Learned estimates of DFT results for real and hypothetical materials (not calculations)

crystal	symmetry	system	theory	remark	result
LiZn3GaSe5	P1	-	ML-r²SCAN	-	static dielectric constant 9.0
BaSrFe4Ge2Se12	P-1	-	ML-HSE06	-	estimated bandgap energy 1.77 eV
HgBeSe2	Pna21	Al on the Be site (Al_Be), under the most favorable growth conditions for the defect	ML-r²SCAN with HSE06 band edges	further charges may be stable	defect formation energy at mid-gap -0.05 eV
Ag2ZnTiS4	I-4	Ag-site vacancy (V_Ag)	ML-HSE06	further charges may be stable	(0/+1) CTL above the VBM 0.07 eV
rhombohedral Al2O3(0001) with a TlInSe2(100) overlayer, fit 2	-	-	ML-r²SCAN+rVV10 with HSE06 band edges	-	hole barrier from TlInSe2 into Al2O3 1.81 eV
ordered Cs0.25K0.375Na0.375NO3	P1	-	ML-r²SCAN	-	electron band mass 7.8 m_0
Sc2MgGa	Fm-3m	-	ML-r²SCAN	-	modulus of elasticity in shear 43.7 GPa
Ba4Y2Ag6W3O19	I-42m	-	ML-r²SCAN	-	electron band mass 0.74 m_0
TaS2(0001) contact to RbCl(100)	-	-	ML-r²SCAN+rVV10 with HSE06 band edges	this method failed a lab check	electron Schottky barrier 4.89 eV
Rb2Co3V2O8(OH)2	C2/m	-	ML-r²SCAN+U	-	estimated bandgap energy 2.76 eV
NbAs2	Pnma	-	ML-r²SCAN	-	bulk resistivity at room temperature 61 μΩ·cm
BaSr2AlO4F	I4/mcm	absolute temperature 300 K	ML-r²SCAN	-	monoisotopic lattice thermal conductivity 3.5 W m⁻¹ K⁻¹
SrAgSi	P-6m2	-	ML-r²SCAN	-	plasma frequency ωp 4.58 eV
Hf3GeO8	P-43m	-	ML-r²SCAN	-	electronic contribution to the dielectric constant 4.60
PtS2	R-3m	N on the S site (N_S)	ML-r²SCAN+rVV10 with HSE06 band edges	further charges may be stable	(-1/0) CTL above the VBM 1.43 eV
Cs2TlYCl6	P21/c	-	ML-HSE06	-	estimated bandgap energy 5.22 eV
Sr6ZrO8	P4/n	-	ML-r²SCAN	-	mh* 4.2 m_0
La4YHfAl2Pd2	P4/mmm	-	ML-PBEsol	-	modulus of elasticity in shear 26.3 GPa
Nb(100) contact to SrMg2Sb2(10-11)	-	-	ML-r²SCAN+rVV10 with HSE06 band edges	this method failed a lab check	electron Schottky barrier 0.21 eV
ordered Ta0.5Nb0.5W	F-43m	-	ML-PBEsol	-	bulk resistivity at room temperature 5.7 μΩ·cm
RbN3(100)/HfSe3(001) stack	-	-	ML-r²SCAN+rVV10	this method failed a lab check	interfacial work of separation 0.24 J m-2
TmNiSb(100) with a SrTiO3(110) overlayer	-	-	ML-r²SCAN+rVV10 with HSE06 band edges	4f levels left out	hole barrier from SrTiO3 into TmNiSb -3.25 eV
ML GaSe on an As(0001) electrode	-	-	ML-r²SCAN+rVV10	-	unrelaxed work of separation W_sep 0.24 J m-2
ScNiZn	P-62m	-	ML-r²SCAN	-	K0 114 GPa